# A fitted model's guesses for materials that may not exist

crystal	symmetry	theory	DOS at E_F [per eV per atom]
Ni2Nd5Sb	Cm, #8	ML-DFT-r2SCAN	0.79
Rh3FeMo2	Cmmm, #65	ML-DFT-r2SCAN	0.613
Zr4Bi2As	I-42d	ML-DFT-r2SCAN	0.658
Cu2PdSe4	C2/m	ML-DFT-r2SCAN	0.487
Pd5TaV4	P4/mmm, #123	ML-DFT-r2SCAN	0.78
Bi2SnPd7Te2	I4/mmm, #139	ML-DFT-r2SCAN	0.334
AmPt4NdSc2O12	Pm, #6	ML-r2SCAN+U	0.339
Sc2AsAt	P-6m2	ML-DFT-r2SCAN	0.555
Zn14Al16Th5Ca2	Imm2, #44	ML-DFT-r2SCAN	0.323
MnV4Ru	F-43m	ML-DFT-r2SCAN	0.680
InBi5Te4	I4/m, #87	ML-r2SCAN+rVV10	0.430
Mg8Sb	I4/mmm, #139	ML-r2SCAN+rVV10	0.391
Re2BaC2	I4/mmm, #139	ML-DFT-r2SCAN	0.411
CoZr2Ru	Immm	ML-DFT-r2SCAN	0.471
PtAu3Hf2	P6_3/mmc, #194	ML-DFT-r2SCAN	0.539
In8Zn6Mg	R-3, #148	ML-DFT-r2SCAN	0.361
Ir2PtB2	Fmm2, #42	ML-DFT-r2SCAN	0.359
CrMo3C3	Amm2, #38	ML-DFT-r2SCAN	0.382
TiFe6Sb2	P-62m, #189	ML-DFT-r2SCAN	0.589
BiTiHf2O6	Cm, #8	ML-r2SCAN+rVV10	0.0530
Ba2Ag6SiGa	C2/m, #12	ML-DFT-r2SCAN	0.373
ScRh5Ge	P4/mmm	ML-DFT-r2SCAN	0.80
Y3La2Si4	Pnma, #62	ML-DFT-r2SCAN	0.703
Ni7Ti12ZrSb5	I4/mcm, #140	ML-DFT-r2SCAN	0.74